Estimated by a model fitted to DFT

Migration of interstitial iron in GaAs [F-43m] (zinc-blende, charge +2) was studied in ML-predicted HSE06, where its migration enthalpy equals 0.67 eV. Interstitial Br diffusion in ZnSe [F-43m] (zinc-blende, charge -1) was studied in ML-estimated r2SCAN, where its migration energy equals 0.97 eV.